Neural-network predictions for materials that may not exist (not simulated directly).

We ran ML-r2SCAN on Ba₂Mg₃ [P4/mbm, No. 127] and found that its estimated VBM–CBM gap is 0.00 eV.

When CoAgTe4 [P2/m] is calculated with ML-r²SCAN+rVV10, the estimated VBM–CBM gap is 0.00 eV.